Approximate values: calculated results with some random noise added.

Our approximate DFT-r2SCAN estimate of the lowest energy found relative to the nearest-neighbour configuration for defects 3.52 Å apart in charge state 0 for F on O's site next to Sc on Hf's site in HfO2 (Pca21) is 0.13 eV.
The entry for a B1 KI(100)/orthorhombic GeAsSe(001) heterostructure records the approximate r2SCAN+rVV10 with HSE06 band edges conduction band step from GeAsSe to KI as about 2.60 eV.
Turning to a Σ5(310) Cu GB with Si_Cu at the compressed site, the approximate DFT-r2SCAN segregation energy normalised per defect amounts to -0.3 eV.
Approximate DFT-r2SCAN predicts the ΔE_seg (GaAs bulk → interface) for nitrogen substituted for arsenic or phosphorus at the interface between In0.5Ga0.5P and the GaAs(001) substrate (0.78×10¹⁴ per cm²) to be about -0.22 eV.
As for the 2D heterostructure Bi2Te2S/MoSi2N4, the conduction band step from MoSi2N4 to Bi2Te2S with approximate r2SCAN+rVV10 with HSE06 band edges comes out at -1.65 eV.
Note that the approximate r2SCAN+rVV10 with HSE06 band edges valence band step from AgLaOS to LiO for P63/mmc LiO(10-12) on P4/nmm AgLaOS(001) is -1.78 eV.
For the point defect N_O in polar orthorhombic HfO2 (Pca21) (remark: the host may rearrange around N_O(+7); N_O(+7) may not be converged), the metastable Ec − ε(6+/7+) expected from approximate DFT-HSE06 is 4.48 eV.
Note on the 2D heterostructure In2Se3-tet/PtSeTe (remark: this method failed a lab check: barrier for holes): valence band step from In2Se3-tet to PtSeTe with approximate r2SCAN+rVV10 with HSE06 band edges is about 0.49 eV.
The short answer is that the approximate DFT-r2SCAN lowest energy found relative to the nearest-neighbour configuration for defects 3.96 Å apart in charge state -2 for a v_O-v_Zr pair in monoclinic ZrO2 is 1.63 eV.
For the interface of Zn0.375Mg0.625Se0.625Te0.375 with Zn0.375Cd0.625Se, (001) orientation, at the in-plane lattice constant of InP, we find the approximate HSE06 + spin-orbit coupling conduction band step from Zn0.375Mg0.625Se0.625Te0.375 to Zn0.375Cd0.625Se to be about -0.8 eV.
